Ba2CuIrRhSrZn5 (space group P-4m2) by ML-r2SCAN → universal anisotropy index 2.09
Na3InCr2S6 (space group C2/m) by ML-HSE06 → estimated least direct gap 2.93 eV
MgV2Cu2O6 (space group Imma) by ML-r2SCAN+U → largest atomic moment 1.42 μB
AlSbTe6Zr (space group P4_2nm) by ML-r2SCAN → Poisson ratio 0.294